Approximate values from a learned model (not first-principles results).

When Li3Si2As2 (Immm) is calculated with ML-LDA, the rigidity modulus is 26 GPa.
We ran ML-r²SCAN on Y$_{0.45}$Si$_{0.37}$Sc$_{0.11}$Ti$_{0.07}$O$_{1.72}$ glass (remark: a learned potential made the glass) and found that its energy of formation is -3.4 eV/atom.
We ran ML-r²SCAN on the (01$\bar{1}$2) facet of rhombohedral La$_2$SbTe (R$\bar{3}$m, no. 166) and found that its work function is 3.1 eV.
When tetragonal ordered SrSe$_{0.5}$S$_{0.5}$ (I$\bar{4}$2d, no. 122) (temperature: 300) is calculated with ML-r²SCAN, the directionally averaged lattice thermal conductivity κ$_l$ at 300 K for a monoisotopic composition (Peierls–Boltzmann equation, r2SCAN) is 4 W/(m·K).